crystal & symmetry & functional & remark & result \\
\hline
Rb$_{4}$SrBr$_{6}$(10$\bar{1}$1) slab & R$\bar{3}$c & ML-r²SCAN+rVV10 & - & surface energy 0.27 J/m² \\
RaYCuSe$_{3}$ & Cmcm & ML-r²SCAN+rVV10 & - & estimated band gap 1.28 eV \\
Bi$_{2}$NiS$_{4}$ & Pnnm & ML-r²SCAN & - & bulk modulus 43.3 GPa \\
amorphous La62As20Al18 oxide & - & ML-r²SCAN & a learned potential made the glass & formation energy -3.24 eV/atom \\
Mg$_{3}$Zn$_{2}$Ga$_{4}$ & C2/m & ML-r²SCAN & - & plasma frequency 6.37 eV \\
ZrWAuN & Cmcm & ML-r²SCAN & - & bulk modulus 234 GPa \\
Lu$_{5}$TiIn$_{6}$(001) slab & Amm2 & ML-r²SCAN & - & surface energy 1.13 J/m² \\
CaHfAsP & R3m & ML-r²SCAN & - & estimated band gap 0.00 eV \\
Zn$_{2}$Te$_{3}$I$_{4}$(01$\bar{1}$3) slab & P$\bar{3}$m1 & ML-r²SCAN & - & surface energy 0.10 J/m² \\
Fe$_{3}$Mg(10$\bar{1}$0) slab & P6$_{3}$/mmc & ML-BEEF-vdW, on RPBE's structures & - & adsorption energy of H by BEEF-vdW -0.49 eV \\
TaAuZn & P6$_{3}$/mmc & ML-r²SCAN & - & estimated band gap 0.00 eV \\
Al$_{3}$SbP$_{2}$ & I2$_{1}$3 & ML-r²SCAN+rVV10 & - & estimated band gap 1.39 eV \\